Machine-learning estimates, not calculations

[ML-predicted r2SCAN+rVV10] CaTi2O4(010)/MgBe2N2(0001) stack (remark: this method failed a lab check: work of separation): work of separation = 1.7 J/m²
[ML-predicted r2SCAN+rVV10] Pt2B(0001)/hexagonal CdSe(0001)A stack (remark: this method failed a lab check: work of separation): work of separation = 1.3 J/m²
[ML-predicted r2SCAN+rVV10] NaCl(110)/KLaO2(10-14) stack: work of separation = 0.4 J/m²
[ML-predicted r2SCAN+rVV10] LuPd(100)/GaGeTe(0001) stack (remark: this method failed a lab check: work of separation): work of separation = 1.6 J/m²
[ML-predicted r2SCAN+rVV10] film of Be(0001) on Ga2O3(100) (β-gallia structure) (remark: this method failed a lab check: a work of adhesion's change between two substrates): work of separation = 0.6 J/m²
[ML-predicted r2SCAN+rVV10] Re(0001)/SrSi6N8(010) stack (remark: this method failed a lab check: work of separation): work of separation = 2.9 J/m²
[ML-predicted r2SCAN+rVV10] FePt(001)/YCo5(0001) stack: work of separation = 4.4 J/m²
[ML-predicted r2SCAN+rVV10] P63/mmc MnSb(10-10) on Fm-3m Ir(110): work of separation = 3.5 J/m²